Compound & Symmetry & Case & Theory & Remark & Result \\
\hline
keutschite (AgCu$_2$AsS$_4$) & - & substitutional Sb on the S site & ML-DD-RSH-CAM & further charges may be stable & (0/-1) acceptor level above the valence band 1.01 eV \\
K$_3$Sr$_2$H$_2$I$_5$ & Immm & - & ML-r2SCANh & - & estimated energy band gap 4.66 eV \\
Rb$_2$TiTeS$_2$ & Cmcm & - & ML-r2SCAN+rVV10 & - & CBM effective mass 0.96 mₑ \\
intermetallic LaAg$_6$Sn$_6$(001) slab & Immm & - & ML-r2SCAN & - & specific surface energy 0.62 J m-2 \\
amorphous Ga14As5Te57S24 & - & - & ML-r2SCAN+D3 & a learned potential made the glass & estimated band gap (tail states excluded) 1.02 eV \\
ThOTe(001)/PbSe(100) & - & - & ML-r2SCAN+rVV10 with HSE06 band edges & - & valence-band offset (film minus the substrate) -0.84 eV \\
amorphous Sb18Se45In37 & - & - & ML-r2SCAN+rVV10 & a learned potential made the glass & density 5.80 g/cc \\
a-Si–Ca–Y–B–O–N (18.7 at.% Si, 9.5 at.% Ca, 8.7 at.% Y, 4.6 at.% B, 42.2 at.% O and 16.4 at.% N) & - & - & ML-r2SCAN+rVV10 & a learned potential made the glass & formation energy relative to the pure elements -2.69 eV/atom \\
a-Si–Al–O–N (22.9 at.% Si, 15.9 at.% Al, 44 at.% O and 17.1 at.% N) & - & - & ML-r2SCAN+rVV10 & a learned potential made the glass & density 2.80 g/cc \\
Y$_4$N$_2$Te$_3$ & Pnna & - & ML-HSE06 & - & estimated energy band gap 1.92 eV \\
CdTe & P63mc & Te vacancy & ML-HSE06 & further charges may be stable & (+1/0) donor level above the valence band 0.81 eV \\
SrAgNa$_2$F$_8$ (strontium silver sodium fluoride) & I$\bar{4}$ & - & ML-r2SCAN & - & estimated energy band gap 0.69 eV \\
YKFr$_{2}$Br$_{6}$ & Fm$\bar{3}$m & - & ML-r2SCAN+rVV10 & - & effective mass of holes 2.39 mₑ \\
tin niobate & C2/c & interstitial O, in the growth that favours it most & ML-r2SCAN with HSE06 band edges & further charges may be stable & formation energy (E$_F$ = E$_g$/2) 2.02 eV \\
CuAl on diamond(110) & - & - & ML-r2SCAN & - & interface energy 3.83 J m-2 \\
Cu$_2$SrF$_6$ (copper strontium fluoride) & C2/c & - & ML-r2SCAN & without LO-TO splitting & highest Γ-point phonon frequency 525 cm^-1 \\
LaAl$_{0.5}$In$_{0.5}$O$_3$/PbTiO$_3$ heterojunction, (001) orientation, at the in-plane lattice constant of SrTiO$_3$ & - & - & an ML model of a dielectric-dependent hybrid+SOC & this method failed a lab check & conduction-band offset (second layer minus the first layer) -2.82 eV \\
InSb & F-43m & Zn on In's site & ML-r2SCAN+rVV10 with HSE06 band edges & further charges may be stable & (0/-1) acceptor level above the valence band 0.02 eV \\
MnBeO$_4$ (manganese beryllium oxide) & P4/mmm & - & ML-r2SCAN & - & bulk modulus B 202 GPa \\
PbSn$_{0.75}$Ti$_{0.25}$O$_3$/NaTa$_{0.5}$Sb$_{0.5}$O$_3$ heterojunction, (001) orientation, at the in-plane lattice constant of BaSnO$_3$ & - & - & an ML model of a dielectric-dependent hybrid+SOC & this method failed a lab check & conduction-band offset (second layer minus the first layer) 0.12 eV \\
intermetallic Ba$_3$Zn$_2$Mn$_2$ & C2/m & - & ML-r2SCAN & - & estimated energy band gap 0.00 eV \\
VCr3C3N & P-6m2 & - & ML-r2SCAN & - & bulk modulus B 360 GPa \\
a-In–W–Bi–O (23.7 at.% In, 6.8 at.% W, 5.4 at.% Bi and 64.1 at.% O) & - & - & ML-r2SCAN+rVV10 & a learned potential made the glass & formation energy relative to the pure elements -1.87 eV/atom \\
TlGa$_{19}$As$_{20}$ (thallium gallium arsenide) & I$\bar{4}$ & As monovacancy & ML-DD-RSH-CAM & further charges may be stable & (0/-1) acceptor level above the valence band 0.83 eV \\